Estimates for ideal, clean interfaces

According to estimated r2SCAN+rVV10, AgScO2 (01-12) deposited on SrSnO3 (010) has an interfacial work of separation of 1.22 J/m^2.
According to estimated r2SCAN+rVV10, Cmcm SrSn(001) on Pmmn Cu3Al(021) has an interfacial work of separation of 1.58 J/m^2.
At the estimated r2SCAN+rVV10 level, CoSn2 (110) deposited on Sr (10-11) shows an interfacial work of separation of 1.95 J/m^2.
According to estimated r2SCAN+rVV10, P63/mmc Mg(0001) on Fm-3m ScS(100) has an interfacial work of separation of 0.8 J/m^2.
According to estimated r2SCAN+rVV10, Ti2GaN (0001) deposited on Ba3MgNb2O9 (0001) (remark: this method failed a lab check: work of separation) has an interfacial work of separation of 1.9 J/m^2.
At the estimated r2SCAN+rVV10 level, the CuAu (101)/ScB2 (10−11) (aluminium diboride structure) interface (remark: this method has passed no lab check, and failed one on pairs that react) shows an interfacial work of separation of 2.97 J/m^2.
At the estimated r2SCAN+rVV10 level, P42/mnm MoO2(001) on Pm-3m HoRh(100) shows an interfacial work of separation of 3.56 J/m^2.
At the estimated r2SCAN+rVV10 level, P21/c Pd7Se2(001) on P63/mmc Cd(10-10) shows an interfacial work of separation of 2.22 J/m^2.
At the estimated r2SCAN+rVV10 level, HfSi (110) deposited on GdTaO4 (001) (remark: this method failed a lab check: work of separation) shows an interfacial work of separation of 1.23 J/m^2.
According to estimated r2SCAN+rVV10, the Ru (0001)/YB-terminated YB2 (11−21) (aluminium diboride structure) interface (remark: this method has passed no lab check, and failed one on pairs that react) has an interfacial work of separation of 4.39 J/m^2.
At the estimated r2SCAN+rVV10 level, Li2Te (110) deposited on GaAs (110) shows an interfacial work of separation of 0.38 J/m^2.
At the estimated r2SCAN+rVV10 level, R-3m RbLuO2(0001) on P42/mnm GeO2(100) shows an interfacial work of separation of 0.56 J/m^2.